Learned estimates of DFT results for possibly hypothetical materials (not simulated directly):

With ML-r²SCAN, we obtain for the ZrO2/V3Ta interface (remark: a learned potential made the glass; this method failed a lab check) an eWF of 3.91 eV.